Predictions of a model fitted to DFT (not first-principles results):

[ML-r²SCAN with HSE06's shift] tin-gallium-selenium glass (48 at.% Sn, 23 at.% Ga and 29 at.% Se) (remark: a learned potential made the glass; this method failed a lab check): predicted Tauc gap = 0.4 eV
[ML-r2SCAN] La4Ga3BiPt4 (Pnma): modulus of elasticity in shear = 25 GPa
[ML-r2SCAN] Mn3Mo/a-ZrO2 (remark: a learned potential made the glass; this method failed a lab check): effective metal work function = 4.2 eV
[ML-r2SCAN] Ca4BeAl6Cu(011) surface (Pmmn): surface energy = 0.9 J m⁻²
[ML-r²SCAN+D3] germanium-arsenic glass (33 at.% Ge and 67 at.% As) (remark: a learned potential made the glass): ΔE_f = 0.0 eV/atom
[ML-r2SCAN] TiIn2Cu2Sb2As2 (I-4m2), (118) surface: work function Φ = 4.5 eV
[ML-r2SCAN] Th(AsO4)F (C2/c): predicted electronic band gap = 5.4 eV
[ML-r2SCAN] Pd2PtNi4 (P-1): modulus of elasticity in shear = 73 GPa
[ML-r²SCANh] Pd5Ga4O16 (Pnma): optical permittivity ε_opt = 6.9
[ML-r²SCAN and r²SCAN+rVV10] Mg2Cd3SnSe6 (P1): optical permittivity ε_opt = 6.5
[ML-r2SCAN] CuMgB4 (P6/mmm): modulus of elasticity in shear = 114 GPa
[ML-r²SCAN+rVV10 with HSE06 band edges] Ag2ZnSnSe3S (Cm), Ni on Sn's site, in the growth that favours it most (remark: further charges may be stable): formation energy ΔE_f with the Fermi level at the center of the bandgap = 1.5 eV
[ML-HSE06 + SOC] GaP0.3125Sb0.6875/Zn0.375Cd0.625S interface on a (110) GaAs substrate (remark: this method failed a lab check): band offset CBM(Zn0.375Cd0.625S) − CBM(GaP0.3125Sb0.6875) = -0.3 eV
[ML-HSE06] Mn6Fe5Os3O21 (P-1): predicted electronic band gap = 1.0 eV
[ML-HSE06] BaZn2(CO3)2F2 (Cmcm), F monovacancy (remark: further charges may be stable): (-1/0) level relative to the valence band maximum = 5.3 eV
[ML-r²SCAN+rVV10] 2L-CoNiTe4 (remark: this method failed a lab check): interlayer separation energy = 0.71 J m⁻²
[ML-r²SCAN+rVV10 and HSE06] Rb4Fe2S5 (P-1): optical permittivity ε_opt = 4.0
[ML-r²SCAN+rVV10 with HSE06 band edges] interface between Cd(0001) and spinel-type MgAl2O4(001): n-type barrier height = 3.0 eV
[ML-r²SCAN+rVV10] Gd2IrHg (C2/m): predicted electronic band gap = 0.0 eV
[ML-r²SCAN+rVV10] interface between Ca(111) and berlinite-type AlPO4(10−12) (remark: this method failed a lab check): work of separation (WoS) = 1.3 J m⁻²
[ML-HSE06] ScAlN2(100) surface (Pna21), from the bulk band edges: ionization potential (IP) = 5.0 eV
[ML-r²SCAN with HSE06 band edges] cotunnite-type CaF2, O-for-F substitution, growth conditions giving the lowest defect formation energy (remark: further charges may be stable): formation energy ΔE_f with the Fermi level at the center of the bandgap = 0.8 eV
[ML-r2SCAN] Zr4MnSi8Ir8Au2 (Pmm2): plasma frequency ω_p = 2.3 eV
[an ML model of a dielectric-dependent hybrid + SOC] KTaO3/Sr0.5Pb0.5SnO3 interface on a (001) LaScO3 substrate (remark: this method failed a lab check): band offset CBM(Sr0.5Pb0.5SnO3) − CBM(KTaO3) = 0.1 eV